Al2Au2Dy (space group P4/nmm) by ML-DFT (r2SCAN) -> SOC-corrected cohesive energy 4.5 eV/atom
AcBrClF (space group R3m) by ML-r2SCAN+rVV10 -> SOC-corrected cohesive energy 5.1 eV/atom
Bi6GaNb2 (space group P321) by ML-DFT (r2SCAN) -> SOC-corrected cohesive energy 2.9 eV/atom
Ge3O13Ta2Zn2 (space group P-1) by ML-DFT (r2SCAN) -> SOC-corrected cohesive energy 5.5 eV/atom
Mo6Sc (space group R-3) by ML-DFT (r2SCAN) -> SOC-corrected cohesive energy 5.4 eV/atom
BiPbS2 (space group R-3m) by ML-DFT (r2SCAN) -> SOC-corrected cohesive energy 2.7 eV/atom
Rb2Te3Zr (space group Cmcm) by ML-r2SCAN+rVV10 -> SOC-corrected cohesive energy 3.6 eV/atom
Lu6MgO24Sr2TeW3 (space group Pnma) by ML-DFT (r2SCAN) -> SOC-corrected cohesive energy 6.4 eV/atom
LuNbO6Sr2 (space group P21/c) by ML-DFT (r2SCAN) -> SOC-corrected cohesive energy 6.5 eV/atom
BaBi2CaZn (space group Cmc21) by ML-r2SCAN+rVV10 -> SOC-corrected cohesive energy 2.9 eV/atom
Hg2In3LaMn3Sn12 (space group P-4m2) by ML-DFT (r2SCAN) -> SOC-corrected cohesive energy 2.8 eV/atom
Hf3Ta3Al2 (space group P4/mmm) by ML-DFT (r2SCAN) -> SOC-corrected cohesive energy 6.1 eV/atom
Au2NiW (space group P4mm) by ML-DFT (r2SCAN) -> SOC-corrected cohesive energy 4.7 eV/atom
AlMn2W (space group Fm-3m) by ML-DFT (r2SCAN) -> SOC-corrected cohesive energy 4.5 eV/atom
AgAl3Au (space group P21/c) by ML-DFT (r2SCAN) -> SOC-corrected cohesive energy 3.6 eV/atom
pyrochlore Dy2O7Pt2 by ML-DFT (r2SCAN) -> SOC-corrected cohesive energy 5.8 eV/atom